Surrogate-model predictions

alpha-Al₂O₃ (space group No. 167), As at the O position complexed with Y at the Al position (AsO–YAl); estimated HSE; association energy (neutral pair from neutral constituents, > 0 is attractive): 0.27 eV
diamond cubic Si (space group No. 227), substitutional Mg impurity complexed with the Na interstitial (Mg_Si–Naᵢ); ML-estimated HSE; association energy (E_F = E_v + E_g/2, > 0 is attractive): 1.1 eV
wurtzite GaN, Si at the Ga position complexed with a Ga monovacancy (SiGa–VGa); surrogate HSE; association energy (Si_Ga[+] + V_Ga[-] → (Si_Ga-V_Ga)[0], > 0 is attractive): 0.89 eV
InGaZnO4 (space group P2/m), Hf on Ga's site next to La on In's site, an ordered alloy; ML-predicted HSE; association energy (neutral pair from neutral constituents, > 0 is attractive): 0.13 eV
zinc-blende GaAs (space group F-43m), Ag on Ga's site next to Se on As's site; ML-HSE; association energy (Ag_Ga[2-] + Se_As[+] → (Ag_Ga-Se_As)[-], > 0 is attractive): 0.93 eV
bixbyite In₂O₃ (space group No. 206), Cd at the In position complexed with Zn at the In position (CdIn–ZnIn); estimated HSE; association energy (neutral pair from neutral constituents, > 0 is attractive): 0.97 eV
hexagonal La2O3 (space group P-3m1), Mn on La's site next to interstitial Be; ML-estimated HSE; association energy (E_F = E_v + E_g/2, > 0 is attractive): 0.95 eV
4H-SiC, C monovacancy complexed with the Cu interstitial (V_C–Cuᵢ); ML-predicted HSE; association energy (V_C[0] + Cuᵢ[-] → (V_C-Cuᵢ)[-], > 0 is attractive): 3.33 eV
wurtzite AlN (space group No. 186), B at the Al position complexed with the Be interstitial (B_Al–Beᵢ); ML-HSE; association energy (B_Al[0] + Beᵢ[0] → (B_Al-Beᵢ)[0], > 0 is attractive): 1.2 eV
rutile SnO₂ (space group No. 136), B at the Sn position complexed with a Sn monovacancy (BSn–VSn); ML-HSE; association energy (B_Sn[0] + V_Sn[0] → (B_Sn-V_Sn)[0], > 0 is attractive): 1.62 eV
α-SnO (space group P4/nmm), Ga on Sn's site next to Re on Sn's site; surrogate HSE; association energy (neutral pair from neutral constituents, > 0 is attractive): 0.77 eV
baddeleyite-type HfO₂, Cu interstitial complexed with the Cu interstitial (Cuᵢ–Cuᵢ); ML-HSE; association energy (Cuᵢ[-] + Cuᵢ[-] → (Cuᵢ-Cuᵢ)[2-], > 0 is attractive): 0.46 eV
2H-WS2 (space group P63/mmc), Be on W's site next to a vacancy of W; ML-predicted HSE; association energy (p-type limit, E_F = E_v, > 0 is attractive): 1.6 eV
zinc-blende SiGe (space group F-43m), B on Ge's site next to interstitial vanadium (V, which isn't a vacancy), an ordered alloy; surrogate HSE; association energy (E_F = E_v + E_g/2, > 0 is attractive): 0.58 eV
monoclinic ZrO2 (space group P21/c), Be on Zr's site next to F on O's site; ML-HSE; association energy (E_F = E_v + E_g/2, > 0 is attractive): 1.01 eV
zircon-type HfSiO₄, B at the Si position complexed with S at the O position (BSi–SO); ML-HSE; association energy (B_Si[+] + S_O[4+] → (B_Si-S_O)[5+], > 0 is attractive): 3.49 eV